compound	space group	functional	real part of the relative permittivity at 633 nm
Y3Au4Ba4	Immm	ML-r2SCAN meta-GGA	-6.0
InAg$_4$Sr$_5$	P4/mmm	ML-r2SCAN meta-GGA	-2.3
TmTi5C5	C2/m	ML-r2SCAN meta-GGA	6.2
TbMg2	P63/mmc	ML-r2SCAN meta-GGA	-3.1
NMnZnGe$_2$	P4/nmm	ML-r2SCAN meta-GGA	4.2
SnRu$_4$Sc$_3$	R$\bar{3}$m	ML-r2SCAN meta-GGA	5.8
CaMg2Au4Ge	R-3m	ML-r2SCAN meta-GGA	-10.0
Sc4Ir2Al	R-3m	ML-r2SCAN meta-GGA	3.1
ScZrInGa	P4mm	ML-r2SCAN meta-GGA	3.7
AlSr$_4$P	P4/mmm	ML-r2SCAN meta-GGA	3.6
Au3GaC3	Pmma	ML-r2SCAN meta-GGA	-0.5
AlCu$_4$Y$_5$	P4/mmm	ML-r2SCAN meta-GGA	-2.0